A fitted model's guesses for possibly hypothetical materials (not first-principles results):

When the tetragonal niobium phosphide (103)/fluorite-type mercuric fluoride (111) contact, fit 3 is calculated with ML-r²SCAN+rVV10 with HSE06 band edges (remark: this method failed a lab check), the φBn is -0.19 eV.

We ran ML-r²SCAN+rVV10 with HSE06 band edges on the trigonal hafnium ditelluride (0001)/zircon-type zirconium silicate (110) contact (remark: this method failed a lab check) and found that its φBn is 2.00 eV.

We ran ML-r²SCAN+rVV10 with HSE06 band edges on the rhombohedral PtTe (0001)/cubic ruthenium monosilicide (110) contact (remark: this method failed a lab check) and found that its φBn is 0.34 eV.

We ran ML-r²SCAN+rVV10 with HSE06 band edges on the tetragonal Ta4N5 (100)/cubic tin telluride (100) contact (remark: this method failed a lab check) and found that its φBn is 0.17 eV.

We ran ML-r²SCAN+rVV10 with HSE06 band edges on the hexagonal PtSb (10-11)/tetragonal Ba3TiS5 (001) contact (remark: this method failed a lab check) and found that its φBn is 1.01 eV.

When the C15 ZrW2 (111)/orthorhombic zinc orthostannate (001) [spinel (100)] contact is calculated with ML-r²SCAN+rVV10 with HSE06 band edges (remark: this method failed a lab check), the φBn is -0.12 eV.

When the cubic LaPt2 (100)/orthorhombic zinc orthostannate (001) [spinel (100)] contact is calculated with ML-r²SCAN+rVV10 with HSE06 band edges (remark: this method failed a lab check), the φBn is -0.14 eV.

When the cubic tantalum nitride (100)/tetragonal zinc germanium phosphide (110) contact is calculated with ML-r²SCAN+rVV10 with HSE06 band edges (remark: this method failed a lab check), the φBn is 1.36 eV.

We ran ML-r²SCAN+rVV10 with HSE06 band edges on the hexagonal Ta3AlC2 (0001)/monoclinic hexaindium heptasulfide (001) contact (remark: this method failed a lab check) and found that its φBn is 0.06 eV.

When the tetragonal niobium phosphide (001)/zinc-blende beryllium telluride (110) contact is calculated with ML-r²SCAN+rVV10 with HSE06 band edges (remark: this method failed a lab check), the φBn is 1.46 eV.

We ran ML-r²SCAN+rVV10 with HSE06 band edges on the cubic nickel monoaluminide (110)/palmierite-type barium orthovanadate (0001) contact (remark: this method failed a lab check) and found that its φBn is 1.57 eV.

When the orthorhombic AuSn4 (010)/monoclinic Ag2SiS3 (001) contact is calculated with ML-r²SCAN+rVV10 with HSE06 band edges (remark: this method failed a lab check), the φBn is 1.21 eV.

When the A15 Nb3Au (100)/trigonal praseodymium oxyselenide (01-11) contact is calculated with ML-r²SCAN+rVV10 with HSE06 band edges (remark: this method failed a lab check; 4f levels left out), the φBn is 0.76 eV.

We ran ML-r²SCAN+rVV10 with HSE06 band edges on the perovskite Ti3AlC (110)/tetragonal lanthanum oxyfluoride (001) contact (remark: this method failed a lab check) and found that its φBn is 2.08 eV.

When I4/mmm In(110) on Pa-3 PtP2(100) is calculated with ML-r²SCAN+rVV10 with HSE06 band edges (remark: this method failed a lab check), the φBn is 1.04 eV.

When the monoclinic Ni3Sn4 (100)/cubic lutetium oxide (110) contact, fit 3 is calculated with ML-r²SCAN+rVV10 with HSE06 band edges (remark: this method failed a lab check), the φBn is 2.16 eV.

When the cubic ScPt (110)/trigonal lanthanum oxide (0001) contact is calculated with ML-r²SCAN+rVV10 with HSE06 band edges (remark: this method failed a lab check), the φBn is 1.41 eV.

When the orthorhombic chromium monoboride (010)/monoclinic arsenic telluride (001) contact is calculated with ML-r²SCAN+rVV10 with HSE06 band edges (remark: this method failed a lab check), the φBn is 0.10 eV.

When the rock-salt terbium arsenide (100)/trigonal CaMg2As2 (0001) contact is calculated with ML-r²SCAN+rVV10 with HSE06 band edges (remark: this method failed a lab check; 4f levels left out), the φBn is 1.39 eV.

We ran ML-r²SCAN+rVV10 with HSE06 band edges on the cubic YPd3 (100)/tetragonal Ga2AsP (100) [zincblende (110)] contact (remark: this method failed a lab check) and found that its φBn is 1.17 eV.

When the tetragonal niobium phosphide (001)/hexagonal aluminum nitride (0001)A contact, fit 2 is calculated with ML-r²SCAN+rVV10 with HSE06 band edges (remark: this method failed a lab check), the φBn is 2.72 eV.

When P-31m Ta2N(11-2-1) on R-3m SmSI(0001) is calculated with ML-r²SCAN+rVV10 with HSE06 band edges (remark: this method failed a lab check; 4f levels left out), the φBn is 0.38 eV.

We ran ML-r²SCAN+rVV10 with HSE06 band edges on the fcc gold (100)/cubic sodium fluoride (100) contact (remark: this method failed a lab check) and found that its φBn is 4.62 eV.

We ran ML-r²SCAN+rVV10 with HSE06 band edges on the cubic titanium carbide (100)/zinc-blende aluminum antimonide (100) contact, fit 2 (remark: this method failed a lab check) and found that its φBn is 1.27 eV.